ML estimates (not calculations).

Ag2 F7 Lu1 Ni1 in Imma, no. 74, (010) facet
functional: ML-r²SCAN+U
surface energy per unit area: 0.6 J/m²

Ga1 Pt2 Sr2 in Immm, no. 71, (001) facet
functional: ML-GGA-PBEsol
surface energy per unit area: 0.7 J/m²

Al2 As3 In2 Na1 O2 in I-4m2, no. 119, (001) facet
functional: ML-r²SCAN+rVV10
surface energy per unit area: 0.6 J/m²

Ga2 La1 Sr3 in C2/m, no. 12, (311) facet
functional: ML-r²SCAN
surface energy per unit area: 0.6 J/m²

Al3 Cu4 Fe1 Ga2 in C2/c, no. 15, (100) facet
functional: ML-GGA-PBEsol
surface energy per unit area: 1.4 J/m²

Co5 Ga2 Y2 in R-3m, no. 166, (11-29) facet
functional: ML-r²SCAN
surface energy per unit area: 1.7 J/m²

Mn1 Mo2 O7 in I-4m2, no. 119, (103) facet
functional: ML-r²SCAN
surface energy per unit area: 0.3 J/m²

Al2 Mn1 Rh1 in I4/mmm, no. 139, (103) facet
functional: ML-r²SCAN
surface energy per unit area: 1.8 J/m²

Li2 Te3 in Cmc21, no. 36, (010) facet
functional: ML-r²SCAN+rVV10
surface energy per unit area: 0.3 J/m²

Ti4GaFe8Si5 in P42/mnm, (110) surface
functional: ML-r²SCAN
surface energy per unit area: 2.3 J/m²

Cu4 Pd1 in I4/m, no. 87, (100) facet
functional: ML-r²SCAN+rVV10
surface energy per unit area: 2.1 J/m²

As1 Cu1 Se3 in P21/c, no. 14, (001) facet
functional: ML-r²SCAN+rVV10
surface energy per unit area: 0.2 J/m²